1. Pb₃Mo in contact with a-Al₂O₃, with 2 O/nm² at the interface: ML-DFT-r2SCAN (remark: a learned potential made the glass; this method failed a lab check) effective workfunction Φ_eff 4.40 eV
2. B₁₀Nd₂Ni (space group Pbam): ML-DFT-r2SCAN Drude plasma energy ħΩ_p 3.09 eV
3. BO₄V (space group P2/c), temperature: 300 K: ML-DFT-r2SCAN κL (isotopically pure) 6.9 W m-1 K-1
4. AlAs/Zn₀.₅₆₂₅Mg₀.₄₃₇₅S₀.₁₂₅Se₀.₈₇₅ heterostructure (substrate: GaAs(001)): ML-HSE06+SOC (remark: this method failed a lab check) conduction band step from AlAs to Zn₀.₅₆₂₅Mg₀.₄₃₇₅S₀.₁₂₅Se₀.₈₇₅ -0.06 eV